Estimated by a model fitted to DFT

Q: What does ML-HSE06 give for a complex of substitutional S on the O site and a native O interstitial (S_O–O_i) in beta-Ga2O3 (C2/m)?
A: The pairing energy for neutral pair from neutral constituents (> 0 is attractive) is 0.58 eV.

Task: estimate the estimated HSE06 result for a complex of substitutional Ge on the Ga site and a Ni interstitial defect (Ge_Ga–Ni_i) in wurtzite GaN (P6_3mc).
Answer: pairing energy for (Ge_Ga–Ni_i) (q = +1) from Ge_Ga (q = +1) + Ni_i (q = 0) (> 0 is attractive) 0.04 eV

Task: estimate the estimated HSE06 result for a complex of a substitutional Bi impurity and a Na interstitial defect (Bi_Si–Na_i) in diamond cubic Si (Fd-3m).
Answer: pairing energy for neutral pair from neutral constituents (> 0 is attractive) 0.18 eV

Task: estimate the ML-predicted HSE06 result for a complex of a substitutional Lu impurity and a substitutional P impurity (LuGe–PGe) in diamond-cubic Ge (Fd-3m).
Answer: pairing energy for (Lu_Ge–P_Ge) (q = 0) from Lu_Ge (q = -1) + P_Ge (q = +1) (> 0 is attractive) 0.87 eV

Q: What does surrogate HSE06 give for Mo on In's site next to Se on P's site in zinc-blende InP (F-43m)?
A: The pairing energy for (Mo_In–Se_P) (q = 0) from Mo_In (q = -1) + Se_P (q = +1) (> 0 is attractive) is 0.69 eV.

Q: What does ML-HSE06 give for a complex of substitutional C on the Si site and substitutional Zn on the Si site (CSi–ZnSi) in alpha-quartz SiO2 (P3_221)?
A: The pairing energy for (C_Si–Zn_Si) (q = -1) from C_Si (q = 0) + Zn_Si (q = -1) (> 0 is attractive) is 1.12 eV.

Task: estimate the ML-predicted HSE06 result for La on B's site next to a vacancy of N in h-BN (P63/mmc).
Answer: pairing energy for (La_B–Va_N) (q = +2) from La_B (q = +1) + Va_N (q = +1) (> 0 is attractive) 3.09 eV

Task: estimate the ML-estimated HSE06 result for a complex of substitutional Hf on the Al site and substitutional Mo on the Al site (HfAl–MoAl) in wurtzite AlN (P6_3mc).
Answer: pairing energy for neutral pair from neutral constituents (> 0 is attractive) 1.43 eV